Learned estimates of DFT results for possibly hypothetical materials.

Calculations on NiAl(110) bonded to scheelite-type BaWO4(101) with ML-r²SCAN+rVV10 with HSE06 band edges yield an electron barrier of 2.23 eV.